# Properties predicted by machine learning for real and hypothetical materials (not simulated directly)

| formula | method | remark | formation energy [eV/atom] |
|---|---|---|---|
| melt-quenched amorphous (Al$_{2}$O$_{3}$)$_{0.567}$(SiO$_{2}$)$_{0.333}$(Ta$_{2}$O$_{5}$)$_{0.1}$ | ML-r2SCAN | a learned potential made the glass | -3.05 |
| amorphous Si41Al38Sr21 oxide | ML-r2SCAN | a learned potential made the glass | -3.12 |
| melt-quenched amorphous (SiO$_{2}$)$_{0.837}$(Al$_{2}$O$_{3}$)$_{0.122}$(La$_{2}$O$_{3}$)$_{0.041}$ | ML-r2SCAN | a learned potential made the glass | -3.01 |
| melt-quenched amorphous Te$_{0.83}$Al$_{0.17}$O$_{1.232}$N$_{0.456}$ | ML-r2SCAN | a learned potential made the glass | -1.36 |
| melt-quenched amorphous Se$_{87}$S$_{13}$ | ML-r2SCAN+D3 | a learned potential made the glass | 0.08 |
| melt-quenched amorphous (Ta$_{2}$O$_{5}$)$_{0.56}$(SiO$_{2}$)$_{0.4}$(Y$_{2}$O$_{3}$)$_{0.04}$ | ML-r2SCAN | a learned potential made the glass | -2.96 |
| melt-quenched amorphous Si$_{0.85}$Ti$_{0.08}$Mg$_{0.07}$O$_{1.602}$N$_{0.218}$ | ML-r2SCAN | a learned potential made the glass | -2.66 |
| melt-quenched amorphous Ge$_{14}$As$_{30}$Sb$_{33}$Se$_{23}$ | ML-r2SCAN+D3 | a learned potential made the glass | 0.00 |